# Surrogate-model predictions for real and hypothetical materials

- Sr6Sc9In2Ni3Sn9Ir7 (Imm2): ML-r2SCAN predicted band gap 0.00 eV
- rhombohedral Nd2Na3TeH3O3 (No. 160): ML-r2SCAN+rVV10 hole mass 1.14 m_0
- Pt3Sn(111)/MgSiN2(100): ML-r2SCAN+rVV10 with HSE06 band edges ΦBn 3.68 eV
- orthorhombic Sn6Ag6Ba (No. 71): ML-r2SCAN plasma frequency 4.51 eV
- Sr2Ru3O10 (C2/m), O migration by the vacancy mechanism, charge: -2, path: the easiest: ML-HSE06 on a learned potential's paths migration barrier 0.75 eV
- P-62m CaAgP(0001) on Fm-3m CaF2(111): ML-r2SCAN+rVV10 with HSE06 band edges barrier height for holes going from CaAgP to CaF2 7.04 eV
- triclinic Bi4Zn2Na4Cs10O15 (No. 2): ML-HSEsol ΔEf -1.38 eV atom⁻¹
- Sr3CaCd2Br12 (P-31m): ML-r2SCAN+rVV10 conduction-band effective mass 0.43 m_0